Surrogate-model predictions

Calculations on the F_C-Al_C associate in 4H-silicon carbide (space group P63mc) with estimated HSE06 hybrid DFT (remark: shallow levels aren't counted) yield a charge-state transition level (+2/+1) referenced to the VBM of 1.24 eV.
Calculations on the Y_Hf-W_Hf associate in HfO2 (hafnium oxide) (space group Pca21) with surrogate HSE06 hybrid DFT yield an E_bind (Fermi energy at mid-gap, positive means attraction) of 0.44 eV.